Estimated by a model fitted to DFT

With ML-estimated r²SCAN+rVV10, we obtain for ZrGe2(001) grown on Cu3NbS4(100) (remark: this method failed a lab check: work of separation) a work of separation of 1.29 J/m².

Calculations on CuTe(001) grown on MgBr2(0001) with ML-estimated r²SCAN+rVV10 (remark: this method failed a lab check: work of separation) yield a work of separation of 0.21 J/m².

With ML-estimated r²SCAN+rVV10, we obtain for Sr3Ti2O7(001) grown on SrZn2P2(10-11) a work of separation of 1.04 J/m².

With ML-estimated r²SCAN+rVV10, we obtain for hexagonal Co(10-10) grown on SiO2(100) (I-42d) (remark: this method failed a lab check: work of separation) a work of separation of 1.97 J/m².

With ML-estimated r²SCAN+rVV10, we obtain for TaSi2(10-11) grown on ScTaO4(010) (remark: this method failed a lab check: work of separation) a work of separation of 1.17 J/m².

Calculations on HfC(100) grown on PbTe(100) with ML-estimated r²SCAN+rVV10 (remark: this method failed a lab check: work of separation) yield a work of separation of 0.78 J/m².

With ML-estimated r²SCAN+rVV10, we obtain for Fe3Al(110) grown on VB(010) a work of separation of 5.46 J/m².

With ML-estimated r²SCAN+rVV10, we obtain for NiSi3P4(100) grown on CaZnF4(001) a work of separation of 0.43 J/m².